Cs1 Pb1 Rb1 Si1(001) slab (space group I4_1/a, #88) | ML-r²SCAN | surface energy γ 0.21 J/m^2
Mg1 O4 Zn3(120) slab (space group Pmn2_1, #31) | ML-r²SCAN+rVV10 | surface energy γ 1.39 J/m^2
Ga3Te2S (space group Imm2), (011) surface | ML-r²SCAN | surface energy γ 0.34 J/m^2
I4 Li2 Te1(101) slab (space group I4/m, #87) | ML-r²SCAN+rVV10 | surface energy γ 0.19 J/m^2